# Surrogate-model predictions for real and hypothetical materials (not simulated directly)

Q: What does ML-r2SCAN+rVV10 give for Bi(0001) on O-ended PtCoO2(0001) (delafossite structure) (remark: this method failed a lab check)?
A: The work of interfacial separation per unit area is 1.55 J/m2.

Task: estimate the ML-r2SCAN+rVV10 result for trigonal ditantalum nitride (10$\bar{1}$0) grown on cubic aluminum arsenide (100), lattice match 2 (remark: this method failed a lab check).
Answer: interface separation energy 2.79 J/m2

Q: What does ML-r2SCAN give for In$_2$Te$_5$Ru (space group P2$_1$/c, no. 14)?
A: The electronic dielectric permittivity ε$_{el}$ (r2SCAN meta-GGA) is 13.5.

Task: estimate the ML-HSE06+SOC result for the junction between CdS$_{0.75}$Te$_{0.25}$ and magnesium sulfide on MgS$_{0.1875}$Te$_{0.8125}$(001) (remark: this method failed a lab check).
Answer: conduction band offset of MgS with respect to CdS$_{0.75}$Te$_{0.25}$ 1.19 eV